Estimated by a model fitted to DFT

hexagonal GaN, interstitial F beside a N vacancy / surrogate HSE06 (remark: shallow levels aren't counted) / +2/0 ionization level above the VBM: 1.19 eV
zinc-blende GaAs, interstitial Re atom with charge +2 / ML-predicted HSE06 / energy barrier for diffusion (excluding formation): 1.34 eV
diamond-cubic Ge [Fd-3m], substitutional B on the Ge sublattice next to a Zn atom occupying a Ge site / ML-HSE06 / neutral-state association energy: -0.6 eV
monoclinic HfO2 [P21/c], Fe on Hf's site next to interstitial Li / surrogate HSE06 / charge-neutral pair binding energy: 5 eV
wurtzite AlN, As on N's site next to Be on Al's site / surrogate HSE06 (remark: shallow levels aren't counted) / ε(+2/+1) referenced to the valence band edge: 0.98 eV
SiC [F-43m], +1 state of W_Si bound to a nearest-neighbour Si vacancy, 3C / estimated r2SCAN / migration enthalpy: 5.28 eV
monoclinic ZrO2, nearest-neighbour pair of one O atom in an interstitial position and the Y-on-Zr substitution / ML-predicted HSE06 / stabilization energy of the pair in Y_Zr(-1) + O_i(-2) → Y_Zr–O_i(-3): -0.06 eV
zinc-blende InP, nearest-neighbor pair of a Si_In substitution and Nb substituting for In / ML-HSE06 (remark: shallow levels aren't counted) / transition level above valence band (+3/+2): 0.46 eV
diamond cubic Si [Fd-3m], 1NN complex of the Ag_Si substitutional defect with an empty Si lattice site / ML-predicted HSE06 (remark: shallow levels aren't counted) / transition level above valence band (+1/0): 0.14 eV
beta-Ga2O3 [C2/m], complex of C at an interstitial site and Si on the Ga sublattice at nearest-neighbour separation / surrogate HSE06 / energy released by the reaction Si_Ga(+1) + C_i(0) → Si_Ga–C_i(+1): 0.16 eV
cubic BN, Br_N-Si_B pair / ML-HSE06 / reaction energy gain for Br_N(0) + Si_B(0) → Br_N–Si_B(0): 1.65 eV
zinc-blende GaP, Ta at a site normally held by Ga next to one Sn atom in place of a host Ga atom / estimated HSE06 / binding energy in the neutral charge state: 0.41 eV
ZnTe [F-43m], diffusing W interstitials in charge state 0, zinc-blende / estimated HSE06 / migration energy: 1.19 eV
zinc-blende ZnSe [F-43m], Ga_Zn-Cu_i pair / surrogate HSE06 / binding energy (positive if they attract) (between neutral defects): 0.96 eV
ZnO, interstitial Si carrying total charge 0, wurtzite / ML-estimated r2SCAN / activation energy for migration: 1.06 eV
fluorite CaF2, nearest-neighbor pair of an O_F substitution and a copper atom occupying a calcium site / ML-estimated HSE06 (remark: shallow levels aren't counted) / E(-1/-2) − E_VBM: 4.8 eV